Read every value below as a machine-learned estimate of what the stated method would give, not as a calculation or measurement. Some random noise has been added.

Property: defect binding energy (pair and separate parts all uncharged, positive means bound); system: one Be atom in place of a host Zr atom in the first coordination shell of the Zr monovacancy in ZrO2; ML-HSE06 value: about 0.14 eV.
For the binding energy (drop in energy from two distant neutral defects to one neutral pair) of a complex of a single N atom replacing S and N occupying one S site at nearest-neighbour separation in monolayer MoS2, ML-HSE06 yields 0.76 eV.
At the ML-HSE06 level, the complex binding energy (sum of the two neutral formation energies minus that of the neutral pair) for the F_i defect in the first coordination shell of the Bi-on-Be substitution in wurtzite BeO is 6.9 eV.
In ML-HSE06, the association energy (energy released on pairing, with all species neutral) associated with the 1NN complex of Ca substituting for Cd with the B interstitial in CdTe (F-43m) is 0.68 eV.
For one Zr atom in an interstitial position and a single F interstitial in adjacent positions in the 4H-SiC lattice (remark: all defects neutral), we find the ML-HSE06 defect-pair binding energy to be 3.3 eV.
We consider a complex of Pd on the Al sublattice and P on the O sublattice at nearest-neighbour separation in θ-Al2O3, for which the ML-HSE06 pairing energy (isolated neutral defects minus neutral pair, positive if bound) is 1.7 eV.
In the case of an extra O atom between lattice sites and N at an interstitial site side by side in La2O3 (P-3m1), the defect-pair binding energy (all species neutral, positive for attraction) from ML-HSE06 is about 0.8 eV.
For the pair binding strength (energy by which the neutral pair lies below its separate neutral constituents) for substitutional Re on the Al site and the C-on-As substitution on neighbouring sites in zinc-blende AlAs, the ML-HSE06 value is about 1.1 eV.
With the ML-HSE06 functional, the neutral-state binding energy for the Te-on-S substitution with an extra Zn atom on the monolayer as its nearest neighbour in monolayer WS2 works out to about 0.3 eV.
